Formula & Space group & Case & Functional & Remark & Result \\
\hline
Ba(IO3)2·H2O & P-1 & O vacancy & ML-r2SCAN with HSE06 band edges & further charges may be stable & E(0/-1) - E$_{VBM}$ 3.79 eV \\
MoSn$_3$Te$_5$ & #2 & - & ML-DFT-r2SCAN & - & E$_f$ -0.21 eV atom⁻¹ \\
ThRuAsN & #129 & - & ML-DFT-r2SCAN & - & estimated band gap E$_g$ 0.00 eV \\
(10$\bar{1}$4)-oriented Y$_2$SbTe surface & #166 & - & ML-DFT-r2SCAN & - & O adsorption energy (r2SCAN) -1.05 eV \\
Nb2O5 & C2 & (001) surface, from the bulk band edges & ML-DFT-r2SCAN & - & VBM depth below vacuum 8.76 eV \\
orthorhombic TiSi(110) on a tetragonal Sr$_3$Ti$_2$O$_7$(001) substrate & - & - & ML-r2SCAN+rVV10 with HSE06 band edges & this method failed a lab check & n-type SBH 0.11 eV \\
a-Si$_{0.59}$Mg$_{0.41}$O$_{1.407}$N$_{0.122}$ & - & - & ML-DFT-r2SCAN & a learned potential made the glass & estimated E$_{gap}$ (incl. tail states) 3.75 eV \\
LiGeSeS & #12 & - & ML-r2SCAN+rVV10 & - & isotopically pure average lattice thermal conductivity at 300 K (r2SCAN, BTE) 2.78 W/m·K \\
crystalline Rh$_3$Pd in contact with a-HfO$_2$ & - & - & ML-DFT-r2SCAN & a learned potential made the glass & unrelaxed work of separation 1.30 J/m2 \\
amorphous Zr70Bi30 oxide & - & - & ML-r2SCAN+rVV10 & a learned potential made the glass & energy of formation -3.03 eV atom⁻¹ \\
Sc$_6$Ga$_8$CoAu$_2$ & #216 & - & ML-DFT-r2SCAN & - & bulk resistivity at room temperature 87 micro-ohm cm \\
C16H28N10O10Mn & P-1 & - & ML-r2SCAN+rVV10 & - & m$_h$ 25.7 m_e \\
Ba$_2$VN$_3$ & #2 & - & ML-DFT-r2SCAN & - & m$_h$ 2.76 m_e \\
rock-salt TbTe(100) on a cubic BeS(110) substrate & - & - & ML-r2SCAN+rVV10 with HSE06 band edges & this method failed a lab check; 4f levels left out & n-type SBH 0.84 eV \\
amorphous La67Sc26Sb7 oxide & - & - & an ML model of a learned potential & - & ρ 5.42 g/cm3 \\
Os$_3$Si in contact with a-ZrO$_2$ & - & - & ML-DFT-r2SCAN & a learned potential made the glass; this method failed a lab check & Φ$_m$,eff 4.39 eV \\
orthorhombic NbB(010) on a SiO$_2$(001) (P4$_3$2$_1$2) substrate & - & - & ML-r2SCAN+rVV10 with HSE06 band edges & this method failed a lab check & n-type SBH 3.03 eV \\
fcc Au(100) on a rhombohedral ZnGeO$_3$(0001) substrate & - & - & ML-r2SCAN+rVV10 with HSE06 band edges & this method failed a lab check & n-type SBH 1.78 eV \\
(110)-oriented NaAgMoS$_4$ surface & #82 & - & ML-r2SCAN+rVV10 & - & γ$_{surf}$ 0.31 J/m2 \\
YPt$_3$/Ga$_2$AsSb(001) Schottky junction & - & - & ML-DFT-r2SCAN & - & interfacial energy 0.13 J/m2 \\
NbMoAs$_2$S$_4$ & #11 & niobium vacancy hopping, path: the easiest & ML-r2SCAN on a learned potential's paths & - & diffusion barrier 2.48 eV \\
CuCd(SeO$_3$)$_2$ & #14 & - & ML-DFT-HSE06 & - & estimated band gap E$_g$ 3.75 eV \\
DyRhB$_2$ & #62 & V$_\text{Dy}^{0}$ center, Dy-rich chemical potentials & ML-DFT-PBEsol & - & formation energy E$_f$ 4.26 eV \\
C$_{20}$Bi$_{40}$WN$_6$V$_6$ & #2 & - & ML-r2SCAN+rVV10 & - & E$_f$ -0.05 eV atom⁻¹ \\
ThLa$_2$Br$_2$ & No. 166 & - & ML-r2SCAN+rVV10 & - & E$_f$ -1.21 eV atom⁻¹ \\
Mg$_8$CrPt$_2$ & #71 & - & ML-DFT-r2SCAN & - & plasma frequency 3.87 eV \\
La$_2$TeO$_6$ & #68 & - & ML-DFT-r2SCAN & - & r2SCAN electronic dielectric constant 3.86 \\
VCu4 & R-3m & (0001) surface & ML-DFT-r2SCAN & - & O adsorption energy (r2SCAN) 0.68 eV \\
SrErFe$_4$O$_7$ & #31 & - & ML-r2SCAN+U & - & CBM effective mass 15.4 m_e \\
(001)-oriented KNaSe surface & #129 & from the bulk band edges & ML-DFT-HSE06 & - & VBM depth below vacuum 3.70 eV \\
film of a-Tb$_{0.9}$Pd$_{0.1}$O$_{1.55}$ on single-layer WS$_2$ & - & - & ML-r2SCAN with hybrid band edges & a learned potential made the glass; this method failed a lab check; 4f levels left out & CBM of Tb$_{0.9}$Pd$_{0.1}$O$_{1.55}$ relative to WS$_2$ 2.54 eV \\
amorphous Sn83Si10Ga7 oxide & - & - & ML-r2SCAN+rVV10 & a learned potential made the glass & ρ 6.08 g/cm3 \\